Formula & Space group & System & Functional & Remark & Result \\
\hline
In$_{0.0625}$Al$_{0.25}$Ga$_{0.6875}$N/Al$_x$Ga$_{1-x}$N (x = 0.8125) interface, pseudomorphic on GaN(0001) & - & - & ML-HSE06 + spin-orbit coupling & this method failed a lab check & conduction-band edge of Al$_{0.8125}$Ga$_{0.1875}$N above that of In$_{0.0625}$Al$_{0.25}$Ga$_{0.6875}$N 0.9 eV \\
MnV$_2$(P$_2$O$_7$)$_2$ & P$\bar{1}$ & - & ML-r2SCAN+U & - & shear modulus of elasticity 50 GPa \\
Pnma LaFeO$_3$(100)/P$\bar{4}$m2 InGaAs$_2$(100) [zincblende (110)] interface, fit 2 & - & - & ML-r2SCAN+rVV10 with HSE06 band edges & - & valence-band edge of LaFeO$_3$ above that of InGaAs$_2$ -2.5 eV \\
ZnSnO2 & Pca21 & (010) surface, from the bulk band edges & ML-HSE06 & - & ionization potential 5.9 eV \\
Au$_3$Cu$_3$Al$_2$ & Pmmm & - & ML-PBEsol & - & shear modulus of elasticity 38 GPa \\
Zr$_2$PdCu$_3$Al$_2$ & P3m1 & - & ML-r2SCAN & - & Drude plasma frequency 3.2 eV \\
KSrB$_3$O$_6$ & C222$_1$ & (110) facet, from the bulk band edges & ML-HSE06 & - & ionization potential 6.6 eV \\
Sr$_7$La$_2$Sc$_5$Ru$_4$Pt$_2$ & Pmmm & (112) facet & ML-r2SCAN & - & workfunction 2.6 eV \\
Ag$_2$CuIn & Fm$\bar{3}$m & - & ML-r2SCAN+rVV10 & - & estimated electronic band gap 0.0 eV \\
I23 Bi12SiO20(100) on F-43m BN(100), fit 2 & - & - & ML-r2SCAN+rVV10 with HSE06 band edges & - & valence-band edge of Bi$_{12}$SiO$_{20}$ above that of BN -1.1 eV \\
YIrAl & Pnma & neutral missing Ir atom, at the Ir-rich extreme & ML-r2SCAN & - & E$_{form}$ 2.7 eV \\
Rh$_2$NiMgC & R3m & - & ML-r2SCAN & - & Drude plasma frequency 3.2 eV \\